formula  symmetry  case  method  remark  result
WSi2N4 monolayer/W (100)  -  -  ML-r²SCAN+rVV10  -  work of adhesion W_adh for rigid separation 1.07 J/m^2
β-Al0.25In0.5Ga1.25O3/β-Al1.25In0.25Ga0.5O3 heterojunction on a (001) β-Ga2O3 substrate  -  -  an ML model of a dielectric-dependent hybrid with spin–orbit coupling  this method failed a lab check  hole barrier from the first layer into the second layer 0.41 eV
amorphous Ta20.2Hf9Ga6.9O33.9N30  -  -  ML-r²SCAN+rVV10  a learned potential made the glass  energy of formation -2.19 eV per atom
amorphous Sn22.3Zr7.8Al2.4Si1.3O66.3  -  -  ML-DFT (r2SCAN)  a learned potential made the glass  static relative permittivity 15.3
ordered Sn0.75Ge0.25O2  Immm  interstitial H  an ML model of the study of a defect (r²SCAN, against HSE06's band edges)  further charges may be stable  defect formation energy E_f (E_F at midgap, most favorable chemical potentials) -0.49 eV
amorphous Sb28Ge16Se40Te16  -  -  ML-DFT (r2SCAN)  a learned potential made the glass  static relative permittivity 26.0
La0.5Bi0.5LuO3/LaScO3 on Sr0.5Pb0.5HfO3(001)  -  -  an ML model of a dielectric-dependent hybrid with spin–orbit coupling  this method failed a lab check  hole barrier from the first layer into the second layer 0.81 eV
LiYOSe  P4/nmm  -  ML-hybrid DFT (HSE06)  -  predicted band gap E_g 3.63 eV